Surrogate-model predictions

Q: What does ML-predicted r2SCAN+rVV10 give for P4/mmm MnPd(110) on Pm-3m HfIr3(111)?
A: The work of separation W_sep is 4.1 J/m^2.

Task: estimate the ML-predicted r2SCAN+rVV10 result for ZrMo2(110) deposited on Ru(10-10).
Answer: work of separation W_sep 5.3 J/m^2

Task: estimate the ML-predicted r2SCAN+rVV10 result for Hf3Te2(001) deposited on LaCuO3(10-14).
Answer: work of separation W_sep 1.4 J/m^2

Task: estimate the ML-predicted r2SCAN+rVV10 result for K(110) on GeO2(110) (rutile structure) (remark: this method failed a lab check: a work of adhesion's change between two substrates).
Answer: work of separation W_sep 1.2 J/m^2

Task: estimate the ML-predicted r2SCAN+rVV10 result for Ta3B2(110) deposited on Ni3P(100).
Answer: work of separation W_sep 4.9 J/m^2

Q: What does ML-predicted r2SCAN+rVV10 give for Pt(111) on Y-terminated YB2(11−21) (aluminium diboride structure) (remark: this method has passed no lab check, and failed one on pairs that react)?
A: The work of separation W_sep is 4.3 J/m^2.

Q: What does ML-predicted r2SCAN+rVV10 give for Pd3Te2(010) deposited on Tc(0001)?
A: The work of separation W_sep is 3.1 J/m^2.

Task: estimate the ML-predicted r2SCAN+rVV10 result for TiSi(110) deposited on monoclinic MoO2(10-1).
Answer: work of separation W_sep 2.3 J/m^2

Q: What does ML-predicted r2SCAN+rVV10 give for La(111) on YB6(111) (calcium hexaboride structure) (remark: this method has passed no lab check, and failed one on pairs that react)?
A: The work of separation W_sep is 2.1 J/m^2.

Q: What does ML-predicted r2SCAN+rVV10 give for C2/m CoGe(100) on C2/m NbSb2(20-1)?
A: The work of separation W_sep is 1.9 J/m^2.

Task: estimate the ML-predicted r2SCAN+rVV10 result for Pm-3m HfRu(100) on P63/mmc Mg(10-11).
Answer: work of separation W_sep 3.6 J/m^2

Task: estimate the ML-predicted r2SCAN+rVV10 result for Cmcm SrSn(111) on R-3m NaInS2(10-14) (remark: this method failed a lab check: work of separation).
Answer: work of separation W_sep 0.7 J/m^2